- ThNi2Si2 (I4/mmm): ML-r2SCAN resistivity times mean free path 11 ×10⁻¹⁶ Ω m²
- Ra2CuZnO2Se2 (P3m1): ML-r2SCAN resistivity times mean free path 54 ×10⁻¹⁶ Ω m²
- La₅IrAu₂ (Pbam): ML-r2SCAN resistivity times mean free path 25 ×10⁻¹⁶ Ω m²
- YNi₂In₂ (P4/nmm): ML-r2SCAN resistivity times mean free path 12 ×10⁻¹⁶ Ω m²
- Mn3SiGe2 (P6/mmm): ML-r2SCAN resistivity times mean free path 19 ×10⁻¹⁶ Ω m²
- YTc₂Sb₂ (P4/nmm): ML-r2SCAN resistivity times mean free path 19 ×10⁻¹⁶ Ω m²
- ZrRhCu₂ (I4/mmm): ML-r2SCAN resistivity times mean free path 14 ×10⁻¹⁶ Ω m²
- MgSc₅Al₄ (P4/mmm): ML-r2SCAN resistivity times mean free path 23 ×10⁻¹⁶ Ω m²
- Y3Ru8Mo6 (Fmmm): ML-r2SCAN resistivity times mean free path 14 ×10⁻¹⁶ Ω m²
- MgPt₂Al (Fm3̄m): ML-r2SCAN resistivity times mean free path 8 ×10⁻¹⁶ Ω m²
- SrMg₁₈Nb₁₈In₂ (P6/mmm): ML-r2SCAN resistivity times mean free path 25 ×10⁻¹⁶ Ω m²
- CaCr₄Ni₉Pt₄ (P4̄3m): ML-r2SCAN resistivity times mean free path 17 ×10⁻¹⁶ Ω m²
- Ca₂Mg₁₃Al₄Rh₂ (P2₁/m): ML-r2SCAN resistivity times mean free path 21 ×10⁻¹⁶ Ω m²
- SrLa₂Pt (P4/mbm): ML-r2SCAN resistivity times mean free path 27 ×10⁻¹⁶ Ω m²
- IrCu₂ (P1̄): ML-r2SCAN+rVV10 resistivity times mean free path 13 ×10⁻¹⁶ Ω m²
- Sr₆In₅Al (Cmmm): ML-r2SCAN resistivity times mean free path 16 ×10⁻¹⁶ Ω m²